Estimated by a model fitted to DFT

formula  method  remark  result
Fm-3m Co2MnSi(111) on Fm-3m PaAs(100)  estimated r²SCAN+rVV10  -  work of separation (WoS) 3.6 J m⁻²
CuInSe2 (110) (I-42d) grown on MgSiAs2 (001) (I-42d)  estimated r²SCAN+rVV10  -  work of separation (WoS) 0.83 J m⁻²
Ti (0001)/Pb-terminated PbTiO3 (100)  estimated r²SCAN+rVV10  this method failed a lab check: a work of adhesion's change between two substrates  interfacial cleavage energy 1.97 J m⁻²
V3B2 (100) (P4/mbm) grown on Ba3P4 (110) (Fdd2)  estimated r²SCAN+rVV10  this method failed a lab check: work of separation  work of separation (WoS) 2.9 J m⁻²
Fe (110)/B2O3 (01−11)  estimated r²SCAN+rVV10  this method failed a lab check: a work of adhesion's change between two substrates  interfacial cleavage energy 0.79 J m⁻²
GdVO4 (110) (I4_1/amd) grown on GaN (10-10) (P6_3mc)  estimated r²SCAN+rVV10  -  work of separation (WoS) 1.11 J m⁻²
Au (001)/WB (110)  estimated r²SCAN+rVV10  this method has passed no lab check, and failed one on pairs that react  interfacial cleavage energy 2.55 J m⁻²
Si (111) (Fd-3m) grown on Ca3VN3 (010) (Cmcm)  estimated r²SCAN+rVV10  -  work of separation (WoS) 1.83 J m⁻²